Surrogate-model predictions

1. Pnma TiB (101) on top of Pm$\bar{3}$m LaB$_{6}$ (111): ML-predicted r²SCAN+rVV10 work of separation 2.9 J m⁻²
2. Fm$\bar{3}$m PaN (111) on top of P6/mmm TiB$_{2}$ (10$\bar{1}$2): ML-predicted r²SCAN+rVV10 work of separation 3.7 J m⁻²
3. Pm$\bar{3}$m Sr$_{3}$SnO (100) on top of Pbam Pb$_{3}$O$_{4}$ (100): ML-predicted r²SCAN+rVV10 (remark: this method failed a lab check: work of separation) work of separation 2.8 J m⁻²
4. P6$_{3}$/mmc C (0001) on top of P2$_{1}$2$_{1}$2$_{1}$ GeF$_{2}$ (011): ML-predicted r²SCAN+rVV10 (remark: this method failed a lab check: work of separation) work of separation 0.2 J m⁻²